# Approximate values from a learned model for known or invented materials

- (01-12)-oriented IrPtSb3 surface (#148): ML-DFT (r2SCAN) surface energy 0.84 J m-2
- (0001)-oriented LiCaAlH6 surface (#150): ML-DFT (r2SCAN) surface energy 0.58 J m-2
- (1 0 1)-oriented V4CP2 surface (#55): ML-DFT (r2SCAN) surface energy 2.13 J m-2
- (0 0 1)-oriented La2Zn3In13Ag6 surface (#139): ML-DFT (r2SCAN) surface energy 0.64 J m-2